These calculated values have been blurred a little, so none is exact

| Compound | Symmetry | System | Theory | Result |
|---|---|---|---|---|
| 3C-SiC | #216 | complex formed by a Si monovacancy and O substituting for C (V_Si–O_C) | approximate HSE06 hybrid DFT | (0/+) charge transition level above the VBM 0.85 eV |
| monoclinic HfO2 | - | complex formed by Ta substituting for Hf and Sn substituting for Hf (Ta_Hf–Sn_Hf) | approximate HSE06 hybrid DFT | pairing energy for Sn_Hf²⁻ + Ta_Hf⁺ ⇌ (Sn_Hf-Ta_Hf)⁻ (positive means attraction) 0.54 eV |